Estimates for ideal, clean interfaces

compound  theory  remark  result
Y(0001)/CoSi2(110)  surrogate r²SCAN+rVV10  this method has passed no lab check, and failed one on pairs that react  work of separation (WoS) 3.3 J m-2
Fe3Si(111)/Ta3AlC2(0001) junction  surrogate r²SCAN+rVV10  -  work of interfacial separation 4.6 J m-2
LaSeF(10-10)/MgGeP2(001) junction  surrogate r²SCAN+rVV10  -  work of interfacial separation 0.9 J m-2
Cr3C(010)/Mo(110) junction  surrogate r²SCAN+rVV10  -  work of interfacial separation 5.9 J m-2
Nb2C(100)/Nd(0001) junction  surrogate r²SCAN+rVV10  -  work of interfacial separation 3 J m-2
Al(100)/NiO(100) junction  surrogate r²SCAN+rVV10  this method failed a lab check: work of separation  work of interfacial separation 1.2 J m-2
Li2Se(110)/AgAlSe2(101) junction  surrogate r²SCAN+rVV10  -  work of interfacial separation 0.5 J m-2
ScRh3(111)/PdF4(100) junction  surrogate r²SCAN+rVV10  this method failed a lab check: work of separation  work of interfacial separation 4.9 J m-2
AuZn(111)/HfB12(111) junction  surrogate r²SCAN+rVV10  -  work of interfacial separation 2.6 J m-2
Rh(111) on Ni2Si(101) (Co2Si structure)  surrogate r²SCAN+rVV10  this method has passed no lab check, and failed one on pairs that react  work of separation (WoS) 4.7 J m-2
Pt(001)/RuB2(210)  surrogate r²SCAN+rVV10  this method has passed no lab check, and failed one on pairs that react  work of separation (WoS) 4.4 J m-2
Ti3InN(111)/Ti(10-11) junction  surrogate r²SCAN+rVV10  -  work of interfacial separation 4.5 J m-2
SnF3(110)/CrSi2(10-10) junction  surrogate r²SCAN+rVV10  -  work of interfacial separation 2.2 J m-2
I4/mcm Nb5Si3(110) on F-43m NbRuSb(110)  surrogate r²SCAN+rVV10  this method failed a lab check: work of separation  work of interfacial separation 3.3 J m-2
Fm-3m NiSi2(110) on P63mc MoN(10-10)  surrogate r²SCAN+rVV10  -  work of interfacial separation 3 J m-2
CoSn(10-10)/ScGe(001) junction  surrogate r²SCAN+rVV10  -  work of interfacial separation 2.6 J m-2
Cu3Sn(100)/Cs2O(0001) junction  surrogate r²SCAN+rVV10  this method failed a lab check: work of separation  work of interfacial separation 0.5 J m-2
PtCoO2(11-20)/ZrN(100) junction  surrogate r²SCAN+rVV10  -  work of interfacial separation 2.9 J m-2
Fm-3m TaC(100) on Fm-3m ScB12(111)  surrogate r²SCAN+rVV10  -  work of interfacial separation 3.1 J m-2
Cmmm Ta5B6(111) on P63/mmc Co(0001)  surrogate r²SCAN+rVV10  -  work of interfacial separation 4 J m-2
Im-3m Na(110) on I-42m Cu2HgSiTe4(110)  surrogate r²SCAN+rVV10  this method failed a lab check: work of separation  work of interfacial separation 1.3 J m-2
Ni3C(01-12)/PdGa(110) junction  surrogate r²SCAN+rVV10  -  work of interfacial separation 3.8 J m-2
CoPt(001)/TaN(10-11) (P-62m) junction  surrogate r²SCAN+rVV10  -  work of interfacial separation 3.9 J m-2
LaNi2(100)/Pd4Se(001) junction  surrogate r²SCAN+rVV10  -  work of interfacial separation 4.2 J m-2
V6Si5(011)/Ag3AsSe3(11-20) junction  surrogate r²SCAN+rVV10  this method failed a lab check: work of separation  work of interfacial separation 2.2 J m-2
Ba3P2O8(0001)/BeO(0001)A junction  surrogate r²SCAN+rVV10  -  work of interfacial separation 1.7 J m-2
Si3Ge(210) [diamond structure (310)]/SrAgP(10-10) junction  surrogate r²SCAN+rVV10  -  work of interfacial separation 1.3 J m-2
I-42d AgGaTe2(110) on F-43m ScPdSb(110)  surrogate r²SCAN+rVV10  -  work of interfacial separation 1.6 J m-2
RuAl(110)/Cu2ZnSiTe4(110) junction  surrogate r²SCAN+rVV10  this method failed a lab check: work of separation  work of interfacial separation 1.4 J m-2
Fm-3m PaN(100) on R-3 SbI3(01-12)  surrogate r²SCAN+rVV10  this method failed a lab check: work of separation  work of interfacial separation 1.7 J m-2
P63/mmc Ti(10-10) on Pnma Co2Si(001)  surrogate r²SCAN+rVV10  -  work of interfacial separation 5 J m-2
Pm-3m YZn(110) on R-3m KLuS2(0001)  surrogate r²SCAN+rVV10  this method failed a lab check: work of separation  work of interfacial separation 0.2 J m-2